{"formula": "Pm-3m Ti3InN(111) on P-3m1 PtS2(0001)", "xc": "ML-r2SCAN+rVV10 with HSE06 band edges", "remark": "this method failed a lab check", "n-type Schottky barrier [eV]": 0.7}
{"formula": "bct In(101)/tetragonal Ba₂TiSi₂O₈(100)", "xc": "ML-r2SCAN+rVV10 with HSE06 band edges", "remark": "this method failed a lab check", "n-type Schottky barrier [eV]": 1.1}
{"formula": "hexagonal WN(0001)/triclinic In₄Sn₃O₁₂(100), lattice match 2", "xc": "ML-r2SCAN+rVV10 with HSE06 band edges", "remark": "this method failed a lab check", "n-type Schottky barrier [eV]": -0.6}
{"formula": "tetragonal PdHg(101)/tetragonal PbClF(001)", "xc": "ML-r2SCAN+rVV10 with HSE06 band edges", "remark": "this method failed a lab check", "n-type Schottky barrier [eV]": 0.9}
{"formula": "3C-Ag(100)/C-type Lu₂Si₂O₇(010), lattice match 2", "xc": "ML-r2SCAN+rVV10 with HSE06 band edges", "remark": "this method failed a lab check", "n-type Schottky barrier [eV]": 3.3}
{"formula": "monoclinic CuAl(101̄)/tetragonal Zn₃P₂(001)", "xc": "ML-r2SCAN+rVV10 with HSE06 band edges", "remark": "this method failed a lab check", "n-type Schottky barrier [eV]": 0.8}
{"formula": "hexagonal AuSn(101̄0)/orthorhombic Sb₂S₃(100)", "xc": "ML-r2SCAN+rVV10 with HSE06 band edges", "remark": "this method failed a lab check", "n-type Schottky barrier [eV]": 0.3}
{"formula": "cubic TaIr₃(110)/cubic SiGe(110)", "xc": "ML-r2SCAN+rVV10 with HSE06 band edges", "remark": "this method failed a lab check", "n-type Schottky barrier [eV]": 0.8}
{"formula": "face-centered cubic Au(111)/trigonal CaZn₂As₂(0001)", "xc": "ML-r2SCAN+rVV10 with HSE06 band edges", "remark": "this method failed a lab check", "n-type Schottky barrier [eV]": 1.0}
{"formula": "TiSi₂(111) (Fddd)/rhombohedral GeSb₂Te₄(0001)", "xc": "ML-r2SCAN+rVV10 with HSE06 band edges", "remark": "this method failed a lab check", "n-type Schottky barrier [eV]": 0.0}
{"formula": "Fm-3m Ag(100) on C2/c GeNb2O6(001)", "xc": "ML-r2SCAN+rVV10 with HSE06 band edges", "remark": "this method failed a lab check", "n-type Schottky barrier [eV]": 0.4}
{"formula": "face-centered cubic Au(111)/rhombohedral YOF(0001), lattice match 2", "xc": "ML-r2SCAN+rVV10 with HSE06 band edges", "remark": "this method failed a lab check", "n-type Schottky barrier [eV]": 4.0}
{"formula": "P42/mnm RuO2(101) on R-3c LaAlO3(10-11), fit 3", "xc": "ML-r2SCAN+rVV10 with HSE06 band edges", "remark": "this method failed a lab check", "n-type Schottky barrier [eV]": 2.4}
{"formula": "fluorite-type PtIn₂(111)/orthorhombic BaCO₃(100)", "xc": "ML-r2SCAN+rVV10 with HSE06 band edges", "remark": "this method failed a lab check", "n-type Schottky barrier [eV]": 2.7}
{"formula": "Cmcm BaPd(010) on R-3m LaAgO2(11-20), fit 3", "xc": "ML-r2SCAN+rVV10 with HSE06 band edges", "remark": "this method failed a lab check", "n-type Schottky barrier [eV]": 0.7}
{"formula": "Fm-3m Cu(100) on F-43m ZrCoBi(110), fit 3", "xc": "ML-r2SCAN+rVV10 with HSE06 band edges", "remark": "this method failed a lab check", "n-type Schottky barrier [eV]": 0.5}
{"formula": "hexagonal NbN(101̄0)/orthorhombic YCuS₂(100), lattice match 2", "xc": "ML-r2SCAN+rVV10 with HSE06 band edges", "remark": "this method failed a lab check", "n-type Schottky barrier [eV]": 1.8}
{"formula": "tetragonal CuAu(110)/trigonal TiS₂(0001)", "xc": "ML-r2SCAN+rVV10 with HSE06 band edges", "remark": "this method failed a lab check", "n-type Schottky barrier [eV]": 0.2}
{"formula": "monoclinic MoO₂(100)/orthorhombic MgTe₂O₅(010)", "xc": "ML-r2SCAN+rVV10 with HSE06 band edges", "remark": "this method failed a lab check", "n-type Schottky barrier [eV]": 1.5}
{"formula": "I4/mcm Ta5Ge3(110) on F-43m InP(110)", "xc": "ML-r2SCAN+rVV10 with HSE06 band edges", "remark": "this method failed a lab check", "n-type Schottky barrier [eV]": 0.4}
{"formula": "tetragonal CuMnAs(001)/TiO₂(112) (I4₁/amd)", "xc": "ML-r2SCAN+rVV10 with HSE06 band edges", "remark": "this method failed a lab check", "n-type Schottky barrier [eV]": 0.2}
{"formula": "tetragonal TaTe₄(110)/cubic ZnS(111)B, lattice match 3", "xc": "ML-r2SCAN+rVV10 with HSE06 band edges", "remark": "this method failed a lab check", "n-type Schottky barrier [eV]": 2.2}
{"formula": "anti-ThCr2Si2-type Gd₂BiO₂(001)/orthorhombic Bi₂TeO₆(010)", "xc": "ML-r2SCAN+rVV10 with HSE06 band edges", "remark": "this method failed a lab check; 4f levels left out", "n-type Schottky barrier [eV]": 0.2}
{"formula": "hexagonal AuSn(101̄0)/cubic Tl₂PtCl₆(110)", "xc": "ML-r2SCAN+rVV10 with HSE06 band edges", "remark": "this method failed a lab check", "n-type Schottky barrier [eV]": 0.3}
{"formula": "tetragonal Hf₃Si₂(110)/tetragonal BaZrN₂(001)", "xc": "ML-r2SCAN+rVV10 with HSE06 band edges", "remark": "this method failed a lab check", "n-type Schottky barrier [eV]": -0.1}
{"formula": "FeCr(001) (P4/mmm)/tetragonal Ag₂BaGeS₄(001)", "xc": "ML-r2SCAN+rVV10 with HSE06 band edges", "remark": "this method failed a lab check", "n-type Schottky barrier [eV]": 0.9}
{"formula": "hexagonal Mg(0001)/cubic ZnFe₂O₄(110)", "xc": "ML-r2SCAN+rVV10 with HSE06 band edges", "remark": "this method failed a lab check", "n-type Schottky barrier [eV]": 0.8}
{"formula": "pyrite-type PdSb₂(100)/tetragonal Ba₂ZrO₄(001)", "xc": "ML-r2SCAN+rVV10 with HSE06 band edges", "remark": "this method failed a lab check", "n-type Schottky barrier [eV]": 2.1}
{"formula": "bct In(001)/tetragonal CaO₂(001)", "xc": "ML-r2SCAN+rVV10 with HSE06 band edges", "remark": "this method failed a lab check", "n-type Schottky barrier [eV]": 2.9}
{"formula": "tetragonal Ni₃P(110)/hexagonal AlN(0001)A, lattice match 3", "xc": "ML-r2SCAN+rVV10 with HSE06 band edges", "remark": "this method failed a lab check", "n-type Schottky barrier [eV]": 3.0}
{"formula": "cubic Laves phase NdMg₂(111)/monoclinic V₂O₅(001)", "xc": "ML-r2SCAN+rVV10 with HSE06 band edges", "remark": "this method failed a lab check; 4f levels left out", "n-type Schottky barrier [eV]": 0.2}
{"formula": "hexagonal BaAg₅(112̄1)/trigonal MgO₂H₂(0001)", "xc": "ML-r2SCAN+rVV10 with HSE06 band edges", "remark": "this method failed a lab check", "n-type Schottky barrier [eV]": 2.2}